Estimated by a model fitted to DFT

Compound, Theory, Remark, W_sep [J/m²]
face-centered cubic Au(111)/monoclinic MgWO4(010) interface, estimated r2SCAN+rVV10, this method failed a lab check: work of separation, 0.47
rhombohedral LiPb(10-11)/cubic LaB6(111) interface, estimated r2SCAN+rVV10, -, 1.23
C11b TaNi2(001)/tetragonal MoO2(001) interface, estimated r2SCAN+rVV10, -, 2.26
trigonal Sc2C(01-11)/hexagonal Hf(10-10) interface, estimated r2SCAN+rVV10, -, 2.8
monoclinic NbTe2(20-1)/tetragonal NbAs(001) interface, estimated r2SCAN+rVV10, -, 2.12
CaCu5-type ThIr5(0001)/monoclinic HfSe3(001) interface, estimated r2SCAN+rVV10, this method failed a lab check: work of separation, 2.07
tetragonal MnAl(001)/orthorhombic CaTiO3(010) interface, estimated r2SCAN+rVV10, this method failed a lab check: work of separation, 2.43
B2 ThTe(110)/hexagonal Tc(0001) interface, estimated r2SCAN+rVV10, -, 2.94
cubic Rb2PtCl6(100)/rhombohedral Al2O3(01-12) interface, estimated r2SCAN+rVV10, -, 0.32
hexagonal MoP(10-11)/TiSi2(001) (Fddd) interface, estimated r2SCAN+rVV10, -, 3.97
chalcopyrite AgGaTe2(101)/cubic ZrO2(111) interface, estimated r2SCAN+rVV10, -, 0.37
Mo5Si3(101)/Ni(001) interface, estimated r2SCAN+rVV10, "this method has passed no lab check, and failed one on pairs that react", 4.46